Estimates, from a fitted model

For each compound: ML-estimated Debye characteristic temperature [K]; ML-estimated modulus of compression [GPa]; ML-estimated Young's modulus [gigapascals]
Nb2W3 = 340 254 276
Li6Nd2Cd4Ge2C3 = 340 71 106
NbPbSe2 = 160 62 60
VBi = 200 64 94
NbMnTe2 = 180 48.8 67
Cs0.1K0.9Cl = 210 17.7 22.2
Hf0.1Ta0.9 = 250 184 176
Hf2TlN = 260 166 177
Re3Mn4Si6 = 480 205 292
ZrCo2Cd = 350 143 169
BiFeGd = 210 68 90
Ti3Br = 330 94 115
MnFe0.3Cu0.7O3 = 540 196 199
NaCo3Ru4O12 = 510 204 196
Mo3As7 = 410 153 220
Cd2BeBr4 = 130 18.0 19.9
orthorhombic Ce3Ge4Pd4 (#71) = 250 98 108
LaNi2P1.7Ge0.3 = 410 123 177
LaTlMn4 = 250 68 94
orthorhombic Si2Sn (#62) = 380 75 107
Pd3.71Zr2.29 = 240 149 110
Hf0.87Ni2Sn2.13 = 300 135 153
HoZnCu = 250 77 80
NdAgN2 = 330 119 148